Estimates, from a fitted model

Columns: ML-estimated thermal conductivity [W/(m K)]; ML-estimated shear modulus [GPa]; ML-estimated Debye temperature [kelvin]
In0.9Ga0.1As: 8.8 30 250
Pb0.4Si0.6S: 1.31 17 200
Ca1.004Mg0.982Fe0.0077Al0.0033Mn0.003C2O6: 5.7 47 580
O3Fe2.1Ni0.9Sb4: 2.18 46 310
RbAs5: 1.08 10 160
Mg2Ge0.3Si0.7: 3.99 48 540
Co6Rb7Cl19: 1.05 10 190
MgSiN2Yb0.019Ca0.001O0.03: 18.6 110 870
CsYS2: 2.26 28 270
KSrP: 1.76 16 250
As2Ni2Y: 19.7 53 330
Ba0.92Sr0.08F2: 3.87 25 290
Rb4SiTe4: 0.57 6.2 120
Ba2YbBi2: 0.88 17 140
AgScSe2: 1.08 24 220
AgSc2KI8: 0.55 7.5 120
TaSe1.98S0.02: 7.0 27 200
GeTa2: 13.6 110 350
RbAg5Se2S: 0.230 14 160
Ca0.7Sr0.3F2: 4.05 39 450
Al5Cr3O12: 9.0 130 850
AlS: 11.6 21 320
Al15Ti5Sm3O37 (Cc, #9): 2.92 100 710
Bi2KSe3Cl: 0.55 14 160
Ca0.85Cd0.15CO3: 2.12 32 460
BiSnSe: 0.91 19 170
ZrNa2TeO6: 3.73 90 580
Fe0.9Ge0.1Se: 2.20 20 210
Mg0.6Zn0.4O: 6.8 100 690
GaReY: 6.0 56 270
Cr6Cu3Tl2SnS15: 1.30 35 290
BaGeSiO5: 2.56 48 440